Cr1 F6 Mg2 Te1 (Cmcm)
functional: ML-HSE06
electronic permittivity: 2.8

C6 Ca2 F1 Li3 N6 O6 (P63/m)
functional: ML-HSE06
electronic permittivity: 3.0